Output of a DFT surrogate for known or invented materials.

## glassy Al$_{2}$O$_{3}$/SrO-doped SiO$_{2}$ (9.3 mol% Al$_{2}$O$_{3}$ and 5.5 mol% SrO)
ML-r2SCAN+rVV10 results
remark: a learned potential made the glass
mass per unit volume: 2.42 g/cc

## glassy Al$_{2}$O$_{3}$-Y$_{2}$O$_{3}$-HfO$_{2}$ (18.2 mol% HfO$_{2}$ and 16.4 mol% Y$_{2}$O$_{3}$, balance Al$_{2}$O$_{3}$)
ML-r2SCAN+rVV10 results
remark: a learned potential made the glass
mass per unit volume: 4.37 g/cc

## glassy Al$_{2}$O$_{3}$/Ta$_{2}$O$_{5}$-doped HfO$_{2}$ (4.9 mol% Al$_{2}$O$_{3}$ and 4.9 mol% Ta$_{2}$O$_{5}$)
ML-r2SCAN+rVV10 results
remark: a learned potential made the glass
mass per unit volume: 8.99 g/cc

## glassy As$_{44}$Ga$_{22}$Se$_{20}$In$_{14}$
ML-r2SCAN+rVV10 results
remark: a learned potential made the glass
mass per unit volume: 5.33 g/cc

## glassy B$_{0.58}$Al$_{0.37}$La$_{0.05}$O$_{1.13}$N$_{0.25}$
ML-r2SCAN+rVV10 results
remark: a learned potential made the glass
mass per unit volume: 2.74 g/cc

## glassy B$_{2}$O$_{3}$-SrO-SiO$_{2}$ (33.8 mol% SrO and 19.1 mol% SiO$_{2}$, balance B$_{2}$O$_{3}$)
ML-r2SCAN+rVV10 results
remark: a learned potential made the glass
mass per unit volume: 2.85 g/cc

## glassy Te$_{79}$Ag$_{13}$Al$_{5}$S$_{3}$
ML-r2SCAN+rVV10 results
remark: a learned potential made the glass
mass per unit volume: 6.04 g/cc

## glassy S$_{52}$Ge$_{35}$Te$_{13}$
ML-r2SCAN+rVV10 results
remark: a learned potential made the glass
mass per unit volume: 3.42 g/cc

## glassy Si$_{51}$Te$_{45}$As$_{4}$
ML-r2SCAN+rVV10 results
remark: a learned potential made the glass
mass per unit volume: 4.01 g/cc

## amorphous N46Se54
ML-r2SCAN+rVV10 results
remark: a learned potential made the glass
mass per unit volume: 3.76 g/cc

## glassy Se$_{53}$Te$_{29}$As$_{11}$Ge$_{7}$
ML-r2SCAN+rVV10 results
remark: a learned potential made the glass
mass per unit volume: 4.79 g/cc

## amorphous Fe46Co21P19Si14
ML-r²SCAN results
remark: a learned potential made the glass
mass per unit volume: 6.94 g/cc

## glassy Al$_{2}$O$_{3}$-GeO$_{2}$-Na$_{2}$O-TiO$_{2}$ (35.9 mol% GeO$_{2}$, 10.2 mol% Na$_{2}$O and 7.8 mol% TiO$_{2}$, balance Al$_{2}$O$_{3}$)
ML-r2SCAN+rVV10 results
remark: a learned potential made the glass
mass per unit volume: 3.42 g/cc

## amorphous In78Sn19Ge3 oxide
ML-r2SCAN+rVV10 results
remark: a learned potential made the glass
mass per unit volume: 6.78 g/cc

## amorphous P23Se77
ML-r2SCAN+rVV10 results
remark: a learned potential made the glass
mass per unit volume: 3.87 g/cc

## glassy Si$_{0.66}$Ba$_{0.27}$Al$_{0.07}$O$_{1.32}$N$_{0.25}$
ML-r2SCAN+rVV10 results
remark: a learned potential made the glass
mass per unit volume: 3.53 g/cc

## glassy Nb$_{2}$O$_{5}$-BaO (38.9 mol% Nb$_{2}$O$_{5}$, balance BaO)
ML-r2SCAN+rVV10 results
remark: a learned potential made the glass
mass per unit volume: 4.88 g/cc

## glassy Se$_{47}$Hf$_{42}$Ti$_{11}$
ML-r2SCAN+rVV10 results
remark: a learned potential made the glass
mass per unit volume: 9.36 g/cc

## amorphous La53Ba33Cu14 oxide
ML-r2SCAN+rVV10 results
remark: a learned potential made the glass
mass per unit volume: 5.85 g/cc

## glassy La$_{2}$O$_{3}$-ZrO$_{2}$-PbO (39.1 mol% ZrO$_{2}$ and 4.7 mol% PbO, balance La$_{2}$O$_{3}$)
ML-r2SCAN+rVV10 results
remark: a learned potential made the glass
mass per unit volume: 6.15 g/cc

## glassy Ge$_{47}$Sb$_{44}$Se$_{9}$
ML-r2SCAN+rVV10 results
remark: a learned potential made the glass
mass per unit volume: 5.67 g/cc

## glassy Ta$_{2}$O$_{5}$-P$_{2}$O$_{5}$-GeO$_{2}$ (21.4 mol% GeO$_{2}$ and 20.5 mol% P$_{2}$O$_{5}$, balance Ta$_{2}$O$_{5}$)
ML-r2SCAN+rVV10 results
remark: a learned potential made the glass
mass per unit volume: 5.87 g/cc

## melt-quenched amorphous Fe$_{39}$Co$_{39}$Zr$_{17}$B$_{5}$
ML-r²SCAN results
remark: a learned potential made the glass
mass per unit volume: 7.78 g/cc

## glassy Ge$_{84}$S$_{12}$Zn$_{4}$
ML-r2SCAN+rVV10 results
remark: a learned potential made the glass
mass per unit volume: 4.97 g/cc